Estimates, from a fitted model

compound | ML-estimated refractive index n
Ca$_{3}$Y$_{2}$H$_{12}$O$_{12}$ | 1.64